Surrogate-model predictions

[estimated r2SCAN+rVV10] film of bcc Na(100) on ZrSi2-type HfGe2(001): work of separation = 0.95 J/m²
[estimated r2SCAN+rVV10] film of TiO2(112) (I4_1/amd) on cubic LaN(100): work of separation = 1.17 J/m²
[estimated r2SCAN+rVV10] film of cubic LaPt2(110) on C15 YRh2(110): work of separation = 4.08 J/m²
[estimated r2SCAN+rVV10] film of hcp Os(0001) on orthorhombic Mo2C(010): work of separation = 5.4 J/m²